Estimated by a model fitted to DFT

{"compound": "P4/mmm TaRu(101) on P63/mmc Ta2GaC(0001)", "method": "ML-predicted r2SCAN+rVV10", "W_sep [J/m^2]": 5.18}